crystal; space group; case; method; remark; result
amorphous Sb31Si9Se60; -; -; an ML model of a learned potential; -; density 4.65 g/cm^3
cubic TiC(100)/cubic Ge(111) interface; -; -; ML-r2SCAN+rVV10 with HSE06 band edges; this method failed a lab check; n-type Schottky barrier 0.49 eV
Mn4Te3Se; R3m; Cl on Te's site, in the growth that favours it most; ML-r2SCAN+rVV10 with HSE06 band edges; further charges may be stable; defect formation energy at mid-gap 1.01 eV
tetragonal intermetallic Hf₃Ga; No. 86; (1 1 0) surface plane; ML-RPBE; -; ΔE_H (RPBE) -0.87 eV
hexagonal scandium molybdenum oxide (Sc₂MoO₆); No. 194; -; ML-r2SCAN+U; -; heat of formation -2.90 eV per atom
HfZrO4; Cmmm; F on O's site; ML-HSE06; further charges may be stable; trap level E_t − E_v (+1/0) 4.86 eV
CsCd2AlS4; Ima2; -; ML-HSE06+D3; -; estimated energy gap 3.40 eV
Al₃Zr on a-Al₂O₃, with 4.5 interfacial O atoms per nm²; -; -; ML-r2SCAN; "a learned potential made the glass; this method failed a lab check"; effective gate work function φ_m,eff 3.67 eV